an ML model of a learned potential predicts that amorphous Ge0.07As0.63Te0.09Se0.21 has a ρ of 4.6 g/cc. ML-HSE predicts that a native Zr interstitial in Ba2ZrSe4 in P-1 (remark: further charges may be stable) has a (0/-1) thermodynamic transition level above the valence band edge of 1.9 eV. ML-r²SCAN+rVV10 gives R-3c LaAlO3(11-20) on P63mc BeO(10-10) (remark: this method failed a lab check) a work of separation of 1.4 J m-2. ML-r²SCAN+U predicts that CaZn7Ba8O16 in R-3m has a predicted band-gap energy of 2.9 eV.